A fitted model's guesses for known or invented materials (not simulated directly):

Q: What does ML-DFT-HSE06 give for Hf2MnSn3O9 (space group P-3m1)?
A: The ε_inf is 5.07.

Task: estimate the ML-HSE06, on the structure from r2SCAN result for GdTmO3 (space group Pnma).
Answer: ε_inf 3.98

Q: What does ML-r2SCAN+U+rVV10 and HSE06 give for OsOF3 (space group Cm)?
A: The ε_inf is 6.05.

Task: estimate the ML-DFT-HSE06 result for Sr3CuO4 (space group Cmmm).
Answer: ε_inf 3.84

Q: What does ML-DFT-r2SCAN give for FeZrBaBO6 (space group C2/c)?
A: The ε_∞ (r2SCAN) is 4.25.

Task: estimate the ML-r2SCAN+U and HSE06 result for CuSrGe2O6 (space group C2/c).
Answer: ε_inf 3.33

Task: estimate the ML-r2SCAN and r2SCAN+rVV10 result for SnCdSbP (space group Cc).
Answer: ε_inf 14.6

Q: What does ML-DFT-HSE06 give for BaTiTeMoSe3F7 (space group P-3m1)?
A: The ε_inf is 4.76.

Q: What does ML-DFT-r2SCAN give for Rb2ZnSF2 (space group Pnma)?
A: The ε_∞ (r2SCAN) is 2.81.

Q: What does ML-DFT-r2SCAN give for BaNaB3O6 (space group C2221)?
A: The ε_inf is 2.56.

Task: estimate the ML-DFT-r2SCAN result for Sc3CsCO7 (space group C2/m).
Answer: ε_inf 3.36

Task: estimate the ML-DFT-r2SCAN result for HfTi2N4 (space group Pc).
Answer: ε_inf 13.6

Task: estimate the ML-DFT-HSE06 result for IrNbSi (space group F-43m).
Answer: ε_inf 17.0

Task: estimate the ML-DFT-r2SCAN result for Ag3TaTe4 (space group I-42m).
Answer: ε_∞ (r2SCAN) 9.0

Task: estimate the ML-DFT-r2SCAN result for CsSnAs (space group P63mc).
Answer: ε_∞ (r2SCAN) 9.6

Task: estimate the ML-HSE06, on the structure from r2SCAN result for Sn3Ti4ZrO16 (space group Pc).
Answer: electronic contribution to the relative permittivity at the HSE06 level 4.83

Q: What does ML-DFT-r2SCAN give for K2Mg4TiTePb2O14 (space group C2/c)?
A: The ε_∞ (r2SCAN) is 3.69.

Q: What does ML-DFT-HSE06 give for Er2TeO6 (space group P42/mnm)?
A: The ε_inf is 3.60.

Task: estimate the ML-DFT-HSE06 result for MgH2Si2O6 (space group P21/c).
Answer: ε_inf 2.39

Q: What does ML-r2SCAN+U give for Ti2MgCaO6 (space group C2/c)?
A: The ε_inf is 3.59.

Task: estimate the ML-DFT-r2SCAN result for BiAgOS (space group Pcca).
Answer: ε_inf 9.1

Task: estimate the ML-DFT-r2SCAN result for NbRhO4 (space group C2/m).
Answer: ε_inf 6.71

Q: What does ML-DFT-r2SCAN give for CaK2P2O7 (space group P-1)?
A: The ε_inf is 2.40.

Q: What does ML-r2SCANh give for TiRbOF3 (space group Fddd)?
A: The ε_inf is 2.58.